Estimated by a model fitted to DFT

Fm3̄m La(111)/Fm3̄m YH₂(111) by surrogate r2SCAN+rVV10 => work of separation W_sep 1.81 J m-2
P3₁21 GeO₂(101̄1)/P2/c ScTaO₄(010) by surrogate r2SCAN+rVV10 => work of separation W_sep 0.94 J m-2
P4/nmm ZrSiS(001) on Pm-3m LuPd(110) by surrogate r2SCAN+rVV10 => work of separation W_sep 1.6 J m-2
Fd-3m LaRh2(111) on P2/c InNbO4(010) by surrogate r2SCAN+rVV10 (remark: this method failed a lab check: work of separation) => work of separation W_sep 2.14 J m-2
Im3̄m Li(111)/Pm3̄m NbIr₃(111) by surrogate r2SCAN+rVV10 => work of separation W_sep 2.96 J m-2
R3̄c Al₂O₃(011̄2)/C2/m MgV₂O₆(001) by surrogate r2SCAN+rVV10 => work of separation W_sep 1.7 J m-2
Fm3̄m Ac(111)/I4₁/amd ZrSiO₄(100) by surrogate r2SCAN+rVV10 (remark: this method failed a lab check: work of separation) => work of separation W_sep 1.42 J m-2
Fm3̄m TiC(100)/Fm3̄m Ir(100) by surrogate r2SCAN+rVV10 => work of separation W_sep 3.87 J m-2
P6/mmm ZrB₂(0001)/P4/mbm YB₄(100) by surrogate r2SCAN+rVV10 => work of separation W_sep 3.21 J m-2
P2₁/m MoTe₂(001)/Pmc2₁ AlGaN₂(110) [wurtzite (10-10)] by surrogate r2SCAN+rVV10 (remark: this method failed a lab check: work of separation) => work of separation W_sep 0.46 J m-2
I4/mcm CoSn2(100) on Cmcm ScGe2(010) by surrogate r2SCAN+rVV10 => work of separation W_sep 1.74 J m-2
I4̄3d Th₃P₄(110)/Immm RbO(001) by surrogate r2SCAN+rVV10 => work of separation W_sep 0.31 J m-2